# Neural-network predictions for possibly hypothetical materials (not simulated directly)

Co7O2(TaO6)(TaO4) (Imma)
functional: ML-r2SCAN+U
remark: without LO-TO splitting
ω_max(Γ): 780 cm-1